Crystal & Functional & Unrelaxed work of separation [J/m²] \\
\hline
1L-PtTe₂ supported on In(101) & ML-r2SCAN+rVV10 & 0.57 \\
monolayer MoSi2N4 on TaS2 & ML-r2SCAN+rVV10 & 0.32 \\
1L-SnS supported on Sc(101̄0) & ML-r2SCAN+rVV10 & 4.75 \\
monolayer Bi2Te3 on Nb(100) & ML-r2SCAN+rVV10 & 4.19 \\